1. ZnₓMg₁₋ₓSe (x = 0.1875)/AlAs₁₋ₓPₓ (x = 0.875) heterojunction, coherently strained to (001)-oriented GaAs: ML-HSE06 + spin-orbit coupling (remark: this method failed a lab check) conduction band offset ΔE_c (positive if lower in the first layer) -0.46 eV
2. InₓGa₁₋ₓAs (x = 0.125)/InₓGa₁₋ₓAs (x = 0.375) heterojunction, coherently strained to (001)-oriented AlAs: ML-HSE06 + spin-orbit coupling (remark: this method failed a lab check) conduction band offset ΔE_c (positive if lower in the first layer) -0.18 eV
3. Si₁₋ₓGeₓ (x = 0.84375)/Si heterojunction, coherently strained to (110)-oriented Si₀.₇₈₁₂₅Ge₀.₂₁₈₇₅: ML-HSE06 + spin-orbit coupling (remark: this method failed a lab check) conduction band offset ΔE_c (positive if lower in the first layer) -0.29 eV
4. InₓGa₁₋ₓSb (x = 0.4375)/AlAs₁₋ₓSbₓ (x = 0.875) heterojunction, coherently strained to (001)-oriented GaSb: ML-HSE06 + spin-orbit coupling (remark: this method failed a lab check) conduction band offset ΔE_c (positive if lower in the first layer) 0.52 eV
5. AlAs₁₋ₓSbₓ (x = 0.25)/ZnS₁₋ₓTeₓ (x = 0.75) heterojunction, coherently strained to (001)-oriented InP: ML-HSE06 + spin-orbit coupling (remark: this method failed a lab check) conduction band offset ΔE_c (positive if lower in the first layer) 0.16 eV
6. Hg₀.₁₂₅Zn₀.₈₁₂₅Mg₀.₀₆₂₅Se/AlₓGa₁₋ₓAs (x = 0.5625) heterojunction, coherently strained to (001)-oriented Al₀.₂₅Ga₀.₇₅As: ML-HSE06 + spin-orbit coupling (remark: this method failed a lab check) conduction band offset ΔE_c (positive if lower in the first layer) 0.60 eV
7. ZnₓCd₁₋ₓSe (x = 0.6875)/Zn₀.₄₃₇₅Cd₀.₅₆₂₅S₀.₆₈₇₅Te₀.₃₁₂₅ heterojunction, coherently strained to (001)-oriented InP: ML-HSE06 + spin-orbit coupling (remark: this method failed a lab check) conduction band offset ΔE_c (positive if lower in the first layer) -0.05 eV
8. In₀.₀₆₂₅Ga₀.₉₃₇₅As₀.₉₃₇₅P₀.₀₆₂₅/AlAs₁₋ₓSbₓ (x = 0.25) heterojunction, coherently strained to (001)-oriented In₀.₃₇₅Al₀.₆₂₅As: ML-HSE06 + spin-orbit coupling (remark: this method failed a lab check) conduction band offset ΔE_c (positive if lower in the first layer) 0.45 eV
9. AlAs₁₋ₓPₓ (x = 0.8125)/InP heterojunction, coherently strained to (110)-oriented GaP: ML-HSE06 + spin-orbit coupling (remark: this method failed a lab check) conduction band offset ΔE_c (positive if lower in the first layer) -0.14 eV
10. AlAs0.5625Sb0.4375/In0.6875Al0.3125As on In0.625Ga0.375As(001): ML-HSE06 + spin-orbit coupling (remark: this method failed a lab check) conduction band offset ΔE_c (positive if lower in the first layer) -0.61 eV
11. Al0.125Ga0.875As/Si0.125Ge0.875 on InP(001): ML-HSE06 + spin-orbit coupling (remark: this method failed a lab check) conduction band offset ΔE_c (positive if lower in the first layer) -0.11 eV
12. Al0.6875Ga0.3125As0.75Sb0.25/Ge0.875Sn0.125 on GaAs(001): ML-HSE06 + spin-orbit coupling (remark: this method failed a lab check) conduction band offset ΔE_c (positive if lower in the first layer) -0.24 eV
13. Si₀.₅₆₂₅Ge₀.₃₄₃₇₅Sn₀.₀₉₃₇₅/Si heterojunction, coherently strained to (001)-oriented Si₀.₇₁₈₇₅Ge₀.₂₈₁₂₅: ML-HSE06 + spin-orbit coupling (remark: this method failed a lab check) conduction band offset ΔE_c (positive if lower in the first layer) -0.27 eV
14. AlₓGa₁₋ₓAs (x = 0.375)/GaAs heterojunction, coherently strained to (001)-oriented GaAs₀.₅Sb₀.₅: ML-HSE06 + spin-orbit coupling (remark: this method failed a lab check) conduction band offset ΔE_c (positive if lower in the first layer) -0.33 eV
15. Ge₁₋ₓSnₓ (x = 0.125)/In₀.₃₁₂₅Al₀.₅₆₂₅Ga₀.₁₂₅As heterojunction, coherently strained to (001)-oriented GaAs: ML-HSE06 + spin-orbit coupling (remark: this method failed a lab check) conduction band offset ΔE_c (positive if lower in the first layer) 0.31 eV
16. Zn₀.₂₅Cd₀.₇₅S₀.₈₁₂₅Se₀.₁₈₇₅/Al₀.₅₆₂₅Ga₀.₄₃₇₅As₀.₄₃₇₅Sb₀.₅₆₂₅ heterojunction, coherently strained to (110)-oriented InP: ML-HSE06 + spin-orbit coupling (remark: this method failed a lab check) conduction band offset ΔE_c (positive if lower in the first layer) 0.95 eV